Task: estimate the ML-r²SCAN result for magnesium zinc germanide (MgZn2Ge2) (P4/nmm, #129).
Answer: rms Fermi velocity ⟨v_F²⟩^(1/2) 10 ×10⁵ m/s

Task: estimate the ML-r²SCAN result for MgFeCu5Rh5 (Pmmm).
Answer: rms Fermi velocity ⟨v_F²⟩^(1/2) 3.4 ×10⁵ m/s

Task: estimate the ML-r²SCAN result for intermetallic Sr5Al2Sn5 (C2/m, #12).
Answer: rms Fermi velocity ⟨v_F²⟩^(1/2) 4.5 ×10⁵ m/s

Q: What does ML-r²SCAN give for tungsten osmium silicide (W5OsSi2) (P4mm, #99)?
A: The rms Fermi velocity ⟨v_F²⟩^(1/2) is 5.5 ×10⁵ m/s.

Q: What does ML-r²SCAN give for scandium platinum gold germanide (Sc3Pt2Au2Ge4) (Immm, #71)?
A: The rms Fermi velocity ⟨v_F²⟩^(1/2) is 3.8 ×10⁵ m/s.

Q: What does ML-r²SCAN give for HfZr2IrCu2Ga3 (P1, #1)?
A: The rms Fermi velocity ⟨v_F²⟩^(1/2) is 2.7 ×10⁵ m/s.

Task: estimate the ML-r²SCAN result for intermetallic Al12ZnSn21 (P6_3/mmc, #194).
Answer: rms Fermi velocity ⟨v_F²⟩^(1/2) 6.6 ×10⁵ m/s

Task: estimate the ML-r²SCAN result for intermetallic Ba12Sr3Al4Pd4 (R-3, #148).
Answer: rms Fermi velocity ⟨v_F²⟩^(1/2) 1.8 ×10⁵ m/s

Q: What does ML-r²SCAN give for intermetallic MnRhV4 (I422, #97)?
A: The rms Fermi velocity ⟨v_F²⟩^(1/2) is 2.5 ×10⁵ m/s.

Task: estimate the ML-r²SCAN result for intermetallic Ba6Cu5Pd (Immm, #71).
Answer: rms Fermi velocity ⟨v_F²⟩^(1/2) 4.9 ×10⁵ m/s

Q: What does ML-r²SCAN give for CaScPt2In4 (P-3m1)?
A: The rms Fermi velocity ⟨v_F²⟩^(1/2) is 5.9 ×10⁵ m/s.

Q: What does ML-r²SCAN give for Ca3Mn12SiNi4Rh4 (P1, #1)?
A: The rms Fermi velocity ⟨v_F²⟩^(1/2) is 1.8 ×10⁵ m/s.

Q: What does ML-r²SCAN give for vanadium molybdenum boride (VMoB4) (P6/mmm, #191)?
A: The rms Fermi velocity ⟨v_F²⟩^(1/2) is 5.9 ×10⁵ m/s.

Task: estimate the ML-r²SCAN result for Ba2FeNiSn4Ge2 (I4mm, #107).
Answer: rms Fermi velocity ⟨v_F²⟩^(1/2) 4.0 ×10⁵ m/s

Task: estimate the ML-r²SCAN result for intermetallic NbPtIn (P-6m2, #187).
Answer: rms Fermi velocity ⟨v_F²⟩^(1/2) 3.6 ×10⁵ m/s

Task: estimate the ML-r²SCAN result for ScAs2P3 (P21/m).
Answer: rms Fermi velocity ⟨v_F²⟩^(1/2) 3.1 ×10⁵ m/s